Every entry in this file is a machine-learned estimate of what the listed functional would return, not a calculated or measured result. Some random noise has been added.

As for the Ti_i defect held at a single As4V defect in Ge (Fd-3m), the attachment energy (one extra neutral interstitial joining a neutral cluster, positive if bound) with ML-HSE06 comes out at 1.8 eV.
System: the nearest-neighbour configuration of Au at an interstitial site and Ag occupying one Ge site in SiGe, ordered as zinc blende (the real alloy is random) (remark: all defects neutral); functional: ML-HSE06; pair binding energy: 2.19 eV.
The ML-HSE06 result for the neutral complex binding energy of the nearest-neighbour pair of the Ru-on-Si substitution and an interstitial Al atom in Si is about 2.36 eV.
ML-HSE06 puts the trapping energy (energy released when the neutral cluster binds one more neutral interstitial) for one Co atom in an interstitial position added to the vacancy-dopant cluster Sb3V in Si at 2.8 eV.
With ML-HSE06, the neutral-pair binding energy (positive when the pair is more stable than its separate neutral parts) for the Zn_Ge substitutional defect next to an extra Fe atom between lattice sites in Ge is 1.5 eV.
